Approximate values from a learned model for possibly hypothetical materials.

According to ML-r²SCAN, CuGeAsS(010) surface (Cc) has an IP of 5.07 eV.